Crystal  Space group  Theory  Predicted E<sub>gap</sub> [eV]
NaGaH<sub>4</sub> (sodium gallium hydride)  I4<sub>1</sub>/a  ML-GW (G0W0@r²SCAN)  7.26
Hf<sub>14</sub>BiVO<sub>32</sub>  P1  ML-DFT-HSE06  3.07
LiGaS2  I-42d  ML-G0W0 with spin-orbit coupling  4.84
Ba<sub>3</sub>La<sub>3</sub>YTe<sub>8</sub>  R-3m  ML-DFT-HSE06  0.00